- Pm-3m ScF3(110) on P-43m Cu3VSe4(110): ML-r2SCAN+rVV10 smallest cross-interface atomic separation 1.97 Å
- I4/m Ti5Te4(110) on F-43m GaAs(110): ML-r2SCAN+rVV10 smallest cross-interface atomic separation 2.63 Å
- Bi2O2Te(101) [I4/mmm] on top of RbYS2(10-14) [R-3m]: ML-r2SCAN+rVV10 smallest cross-interface atomic separation 2.21 Å
- Al(111) [Fm-3m] on top of CuS(0001) [P6_3/mmc]: ML-r2SCAN+rVV10 smallest cross-interface atomic separation 2.35 Å
- Na(100) [Im-3m] on top of BP(110) [F-43m]: ML-r2SCAN+rVV10 smallest cross-interface atomic separation 2.64 Å
- Ba3P4(010) [Fdd2] on top of Ba2ZnN2(001) [I4/mmm]: ML-r2SCAN+rVV10 smallest cross-interface atomic separation 2.61 Å
- La(0001) [P6_3/mmc] on top of SrMg2Bi2(0001) [P-3m1]: ML-r2SCAN+rVV10 smallest cross-interface atomic separation 3.20 Å
- ZnSe(110) [F-43m] on top of VTc(110) [Pm-3m]: ML-r2SCAN+rVV10 smallest cross-interface atomic separation 2.44 Å
- Sc2Se3(001) [Fddd] on top of NaBr(100) [Fm-3m]: ML-r2SCAN+rVV10 smallest cross-interface atomic separation 2.83 Å
- LaBO3(101) [Pnma] on top of MgB4(101) [Pnma]: ML-r2SCAN+rVV10 smallest cross-interface atomic separation 1.69 Å
- SnS2(0001) [P-3m1] on top of PdSb2(100) [Pa-3], lattice match 2: ML-r2SCAN+rVV10 smallest cross-interface atomic separation 2.86 Å
- P3m1 CuScS2(11-20) on R-3m YOF(0001): ML-r2SCAN+rVV10 smallest cross-interface atomic separation 2.06 Å